ML-r2SCAN+rVV10 predicts that monoclinic SbO2 in P2_1 has a mean lattice thermal conductivity with one isotope of each element at 300 K by the Boltzmann equation in r2SCAN of 5.6 W/(m K).